O₈Pd₃Sn (space group Pm, monoclinic)
functional: ML-HSE06
estimated Eg: 2.2 eV